Compound & Space group & Functional & Elastic constant (C66) [GPa] \\
\hline
Sr2NdTaO6 & P21/c & ML-r2SCAN meta-GGA & 86.4 \\